Predictions of a model fitted to DFT for known or invented materials.

AgInSeS in Cc, No. 9, P dopant on a S site, at the defect's most favorable μ limit by ML-r2SCAN+rVV10 with HSE06 band edges (remark: further charges may be stable) → formation energy with Fermi level at valence band top (charge -1) 1.9 eV
Li2Ba2AsP in P-6m2, C on P's site, in the growth that favours it most by ML-r2SCAN+rVV10 with HSE06 band edges (remark: further charges may be stable) → formation energy with Fermi level at valence band top (charge -1) 3.8 eV
Sr2BN2F in Pnma, No. 62, F vacancy, at the defect's most favorable μ limit by ML-r2SCAN with HSE06 band edges (remark: further charges may be stable) → formation energy with Fermi level at valence band top (charge -1) 4.1 eV
Mg2HgSe3 in Cc, interstitial H, in the growth that favours it most by ML-r2SCAN+rVV10 with HSE06 band edges (remark: further charges may be stable) → formation energy with Fermi level at valence band top (charge -1) 3.7 eV
Sn2P2Se6 in P2_1/c, No. 14, F dopant on a Se site, at the defect's most favorable μ limit by ML-r2SCAN+rVV10 with HSE06 band edges (remark: further charges may be stable) → formation energy with Fermi level at valence band top (charge -1) 1.8 eV
Cu3PSe3S in Cm, No. 8, Cr dopant on a Cu site, at the defect's most favorable μ limit by ML-r2SCAN with HSE06 band edges (remark: further charges may be stable) → formation energy with Fermi level at valence band top (charge -1) 3.3 eV
Sr2Bi2O2Se3 in C2/m, Pb on Bi's site, in the growth that favours it most by ML-r2SCAN with HSE06 band edges (remark: further charges may be stable) → formation energy with Fermi level at valence band top (charge -1) 0.7 eV
ordered W0.875Mo0.125Se2 in P-6m2, No. 187, Sb dopant on a Mo site, at the defect's most favorable μ limit by ML-r2SCAN+rVV10 with HSE06 band edges (remark: further charges may be stable) → formation energy with Fermi level at valence band top (charge -1) 3.2 eV